Crystal  Symmetry  Functional  Remark  Result
K2IrTe3O12  R-3m  ML-HSE06  -  estimated bandgap energy 1.70 eV
Fm-3m PbTe(100) on P-3m1 Ge2Sb2Te5(0001)  -  ML-r²SCAN+rVV10  this method failed a lab check  work of separation per unit area 0.38 J m-2
CaNiAlSi<sub>2</sub>  I-4m2  ML-r²SCAN, quasi-harmonic to first order  -  r2SCAN-calculated average linear thermal expansivity at T = 300 K 12.5 ppm/°C
CuPt<sub>15</sub>Se<sub>16</sub>  Fmmm  ML-HSE06  -  estimated bandgap energy 0.50 eV